Estimates, from a fitted model

Columns: ML-estimated lattice thermal conductivity [W/(m K)]; ML-estimated modulus of compression [gigapascals]; ML-estimated melting temperature T_m [kelvin]; ML-estimated atomic volume Ω [Å³]
GeMg2Gd 3.45 56 1440 22.6
Cs2NaNbS4 0.58 18 1115 32.6
CuEuSeO 2.17 90 1579 17.25
Sr2ZnP2S9 1.06 37 1138 23.6
Ag0.67InZn0.33Se2 0.88 48 1195 26.6
As2CeV2 8.6 90 1917 18.52
Rb11F5S2 0.71 19 932 30.5
HoNi4Bi2 2.04 110 1317 16.93